Calculated results with some random noise added

Formula	Symmetry	Case	Functional	Remark	Result
wurtzite GaN	P63mc	P on N's site next to a vacancy of Ga	approximate hybrid DFT (HSE06)	P_N–v_Ga(0) can rearrange into a lower defect; P_N–v_Ga can rearrange into a lower defect	binding energy Eb (P_{N}[0] + v_{Ga}[0] ⇌ (P_{N}-v_{Ga})[0], positive = bound) 1.89 eV
monoclinic hafnium dioxide	#14	Al_{Hf}–Sr_{Hf} pair	approximate hybrid DFT (HSE06)	the host may rearrange around Al_Hf–Sr_Hf(0); the host may rearrange around Sr_Hf(0)	binding energy Eb (Al_{Hf}[0] + Sr_{Hf}[0] ⇌ (Al_{Hf}-Sr_{Hf})[0], positive = bound) 1.91 eV